Machine-learning estimates, not calculations

Within ML-predicted HSE06, Ga on P's site next to Re on In's site in zinc-blende InP (space group F-43m) is found to have a binding energy of the complex (Ga<sub>P</sub>′ + Re<sub>In</sub><sup>•</sup> → (Ga<sub>P</sub>–Re<sub>In</sub>)<sup>×</sup>, positive = bound) of 1.57 eV.
Within ML-HSE06, the Cr<sub>i</sub>-La<sub>Zr</sub> associate in monoclinic zirconia is found to have a binding energy of the complex (La<sub>Zr</sub>′ + Cr<sub>i</sub><sup>×</sup> → (La<sub>Zr</sub>–Cr<sub>i</sub>)′, positive = bound) of 0.32 eV.
Within estimated HSE06, Be on Y's site next to Ti on Y's site in cubic Y2O3 (space group Ia-3) is found to have a binding energy of the complex (Be<sub>Y</sub>′ + Ti<sub>Y</sub><sup>×</sup> → (Be<sub>Y</sub>–Ti<sub>Y</sub>)′, positive = bound) of 0.35 eV.
The Y<sub>Si</sub>-Cd<sub>Si</sub> associate in β-silicon nitride was studied in ML-HSE06, where its binding energy of the complex (Cd<sub>Si</sub>′′ + Y<sub>Si</sub>′ → (Cd<sub>Si</sub>–Y<sub>Si</sub>)′′′, positive = bound) equals -1.1 eV.
The W<sub>Ti</sub>-Be<sub>Ti</sub> associate in rutile (titanium dioxide) was studied in ML-predicted HSE06, where its binding energy of the complex (Be<sub>Ti</sub><sup>•</sup> + W<sub>Ti</sub><sup>••</sup> → (Be<sub>Ti</sub>–W<sub>Ti</sub>)<sup>•••</sup>, positive = bound) equals 0.18 eV.
Within ML-HSE06, Ti on Si's site next to interstitial Ni in 4H-SiC (space group P63mc) is found to have a binding energy of the complex (Ti<sub>Si</sub><sup>×</sup> + Ni<sub>i</sub>′ → (Ti<sub>Si</sub>–Ni<sub>i</sub>)′, positive = bound) of 0.8 eV.
Within estimated HSE06, the V<sub>Hf</sub>-Cu<sub>Hf</sub> associate in monoclinic hafnium oxide is found to have a binding energy of the complex (Fermi level at the host's own trapped hole's level, positive = bound) of 0.13 eV.
Within ML-estimated HSE06, the Nb<sub>Sn</sub>-Cd<sub>Sn</sub> associate in cassiterite (tin dioxide) is found to have a binding energy of the complex (Fermi level in the middle of the gap, positive = bound) of 1.4 eV.
The Hf<sub>Ga</sub>-Hf<sub>Ga</sub> associate in α-gallium nitride was studied in ML-estimated HSE06, where its binding energy of the complex (Hf<sub>Ga</sub><sup>•</sup> + Hf<sub>Ga</sub><sup>•</sup> → (Hf<sub>Ga</sub>–Hf<sub>Ga</sub>)<sup>••</sup>, positive = bound) equals -0.37 eV.
The Sb<sub>La</sub>-Cu<sub>La</sub> associate in hexagonal lanthanum oxide (space group P-3m1, No. 164) was studied in ML-predicted HSE06, where its binding energy of the complex (Cu<sub>La</sub>′ + Sb<sub>La</sub><sup>••</sup> → (Cu<sub>La</sub>–Sb<sub>La</sub>)<sup>•</sup>, positive = bound) equals 0.75 eV.
The N<sub>i</sub>-Ga<sub>In</sub> associate in bixbyite indium oxide (space group Ia-3, No. 206) was studied in surrogate HSE06, where its binding energy of the complex (Ga<sub>In</sub><sup>×</sup> + N<sub>i</sub><sup>×</sup> → (Ga<sub>In</sub>–N<sub>i</sub>)<sup>×</sup>, positive = bound) equals 0.42 eV.
Within ML-predicted HSE06, the Zn<sub>Ga</sub>-Re<sub>Ga</sub> associate in cubic gallium arsenide is found to have a binding energy of the complex (neutral defects, positive = bound) of 0.98 eV.